Machine-learning estimates, not calculations

compound	symmetry	system	theory	result
diamond-cubic Ge	Fd-3m	Ga on Ge's site next to interstitial O	ML-DFT-HSE06	binding energy of the complex (energy released on pairing) for (Ga$_\text{Ge}$–O$_\text{i}$)$^{1-}$ from Ga$_\text{Ge}^{1-}$ + O$_\text{i}^{0}$ 0.12 eV
theta-Al$_2$O$_3$	-	Si–Re defect pair (Si$_\text{O}$–Re$_\text{Al}$)	ML-DFT-HSE06	binding energy of the complex (energy released on pairing) for (Re$_\text{Al}$–Si$_\text{O}$)$^{1-}$ from Re$_\text{Al}^{0}$ + Si$_\text{O}^{1-}$ 1.81 eV
Hf1 O4 Zr1	Pc	vacancy–Se defect pair (Va$_\text{O}$–Se$_\text{O}$), an ordered alloy	ML-predicted DFT-HSE06	binding energy of the complex (energy released on pairing) for (Se$_\text{O}$–Va$_\text{O}$)$^{1+}$ from Se$_\text{O}^{0}$ + Va$_\text{O}^{1+}$ 0.81 eV
diamond cubic Si	Fd$\bar{3}$m	Cu–Se defect pair (Cu$_\text{i}$–Se$_\text{Si}$)	ML-predicted DFT-HSE06	binding energy of the complex (energy released on pairing) for neutral pair from neutral constituents 0.78 eV
monoclinic HfO$_2$	P2$_1$/c	Mo–Ca defect pair (Mo$_\text{Hf}$–Ca$_\text{Hf}$)	ML-predicted DFT-HSE06	binding energy of the complex (energy released on pairing) for neutral pair from neutral constituents 4.53 eV
alpha-quartz SiO$_2$	-	Te–Ga defect pair (Te$_\text{O}$–Ga$_\text{Si}$)	estimated DFT-HSE06	binding energy of the complex (energy released on pairing) for neutral pair from neutral constituents 2.79 eV
monoclinic ZrO$_2$	-	Cd–C defect pair (Cd$_\text{Zr}$–C$_\text{O}$)	ML-estimated DFT-HSE06	binding energy of the complex (energy released on pairing) for (C$_\text{O}$–Cd$_\text{Zr}$)$^{1-}$ from C$_\text{O}^{1+}$ + Cd$_\text{Zr}^{2-}$ 1.23 eV
wurtzite GaN	P6$_3$mc	Ga–Be defect pair (Ga$_\text{i}$–Be$_\text{Ga}$)	ML-predicted DFT-HSE06	binding energy of the complex (energy released on pairing) for Fermi energy at the valence band edge 3.78 eV